Rough figures, taken from calculations and perturbed at random.

Applied to a vacancy on the Ga sublattice paired with a Sn-for-Ga substitution in InGaZnO<sub>4</sub> (P2/m, #10, an ordered alloy) (remark: the host may rearrange around v_Ga(0); v_Ga can rearrange into a lower defect), approximate HSE06 gives the binding energy (positive if they attract) (between neutral defects) as 1.69 eV.
The transition level above valence band (+1/0) that approximate PBE0 assigns to a S-for-O substitution paired with a N-for-O substitution in quartz (SiO<sub>2</sub>) (P3<sub>2</sub>21, #154) is about 3.98 eV.
Next is a N-for-O substitution paired with a F-for-O substitution in hexagonal La<sub>2</sub>O<sub>3</sub> (remark: F_O–N_O(+2) has rearranged away from the named sites; the host may rearrange around F_O–N_O(+2); F_O–N_O(+1) is lower with its parts further apart), where approximate HSE06 puts the transition level above valence band (+2/+1) at 1.5 eV.
The entry for a P-for-S substitution paired with a C-for-S substitution in molybdenite (MoS<sub>2</sub>) (P6<sub>3</sub>/mmc, #194) records the approximate HSE06 binding energy (positive if they attract) (Fermi level at the valence band's top) as about 0.8 eV.
The predicted upper bound on the migration barrier (in all three dimensions) for He hopping between interstitial positions in zircon-type HfSiO<sub>4</sub> (I4<sub>1</sub>/amd, #141, q = 0), using approximate r2SCAN, is 0.4 eV.
Approximate r2SCAN predicts the segregation energy (from the interior of Ge) for substitutional Bi on Ge or Si sites at the Si<sub>0.5</sub>Ge<sub>0.5</sub>/Ge(001) interface (0.78×10¹⁴ per cm²) (remark: the alloy is an ordered stand-in) to be about 0.0 eV.
The approximate HSE06 prediction for the binding energy (positive if they attract) (between neutral defects) of Al on Sn's site next to Zn on Sn's site in rutile SnO2 (P42/mnm) (remark: the host may rearrange around Al_Sn–Zn_Sn(0)) is 1.3 eV.
Question: For Bi in place of Ge or Si at the interface of Ge on Si(111) (1.95×10¹⁴ per cm²), what is the segregation energy (from the interior of Si) in approximate r2SCAN? Answer: 0.09 eV.
[approximate HSE06 + SOC] The segregation energy from the bulk for Al for Si in the film (site 20, with 6 Ti and 4 Si as neighbours) at a contact of amorphous Ti0.50Si0.50 on Si, wide sample 3 is about -0.95 eV.
Result for a Ga<sub>4</sub>GeO<sub>8</sub> (20-1) [C2/m]/PbI<sub>2</sub> (0001) [P6<sub>3</sub>mc] [4H polytype] heterostructure, approximate r2SCAN+rVV10 with HSE06 band edges level, valence offset (film less substrate): -3.1 eV.
Property: segregation energy per defect; system: a Σ9(114) grain boundary in Cu with O in hole 1; approximate r2SCAN (Ansatz, on a learned potential's structure, mesh ang: 45) value: about -0.89 eV.
In the approximate HSE06 + SOC description of Si-site Ga at the junction of amorphous Ti<sub>0.50</sub>(Si,Ge)0.50 with Si<sub>0.5</sub>Ge<sub>0.5</sub> (sample no. 17, layer 3, site no. 1, local environment: 3 Ge, 1 Si), the shift of the electron barrier is about 0.4 eV.
